Surrogate-model predictions

| compound | functional | remark | work of separation [J/m²] |
|---|---|---|---|
| rhombohedral molybdenum diboride (10-14)/monoclinic Pd7Se2(001) | ML-predicted r²SCAN+rVV10 | - | 2.8 |
| cubic YMg(111)/cubic strontium titanate (110) | ML-predicted r²SCAN+rVV10 | this method failed a lab check: work of separation | 1.7 |
| cubic LaCd(110)/cubic lithium bromide (100) | ML-predicted r²SCAN+rVV10 | this method failed a lab check: work of separation | 0.5 |
| R-3m KErS2(10-14) on P-1 Nb2Se9(001) | ML-predicted r²SCAN+rVV10 | - | 0.4 |
| monoclinic Ba2ZnO3(001)/cubic silver bromide (100) | ML-predicted r²SCAN+rVV10 | - | 0.9 |
| Fm-3m MgO(100) on R-3m Cs2O(10-14) | ML-predicted r²SCAN+rVV10 | - | 0.6 |
| L12 NbRh3(110)/tetragonal Nb5Se4(110) | ML-predicted r²SCAN+rVV10 | - | 2.5 |
| B2 HoRh(111)/tetragonal pentamolybdenum trisilicide (110) | ML-predicted r²SCAN+rVV10 | - | 3.9 |
| vanadium(110)/zinc gallate (001) (spinel structure) | ML-predicted r²SCAN+rVV10 | this method failed a lab check: a work of adhesion's change between two substrates | 2.5 |
| Cmcm CaTi2O4(001) on R-3c Ni3C(01-12) | ML-predicted r²SCAN+rVV10 | - | 2.3 |
| orthorhombic V6Si5(011)/cubic germanium telluride (111) | ML-predicted r²SCAN+rVV10 | this method failed a lab check: work of separation | 1.8 |
| cubic dititanium carbide (111)/α-ThSiO4(110) | ML-predicted r²SCAN+rVV10 | this method failed a lab check: work of separation | 2.6 |
| P63/mmc Dy(0001) on Fd-3m HfMo2(111) | ML-predicted r²SCAN+rVV10 | - | 3.8 |
| cubic copper tantalum selenide (110)/cubic indium antimonide (110) | ML-predicted r²SCAN+rVV10 | - | 0.6 |
| hexagonal tungsten mononitride (0001)/hexagonal yttrium diboride (10-11) | ML-predicted r²SCAN+rVV10 | - | 5.3 |
| tetragonal Ba2ZrO4(001)/tetragonal manganese dioxide (100) | ML-predicted r²SCAN+rVV10 | - | 0.8 |